Estimated by a model fitted to DFT

Crystal  System  Method  Result
m-HfO₂  B_Hf–Cuᵢ pair  ML-predicted HSE06  pair binding energy for (B_Hf–Cuᵢ) (q = +1) from B_Hf (q = -1) + Cuᵢ (q = +2) (energy released on pairing) 2.1 eV
4H-SiC  B_Si–Cl_Si pair  ML-HSE06  pair binding energy for neutral pair from neutral constituents (energy released on pairing) 2.73 eV